| compound | space group | theory | density-of-states mass of conduction electrons [m₀] |
|---|---|---|---|
| Ag2AuSbS4 | Pmn21 | ML-r2SCAN | 0.229 |
| LaAlF6 | Fm-3m | ML-r2SCAN | 34 |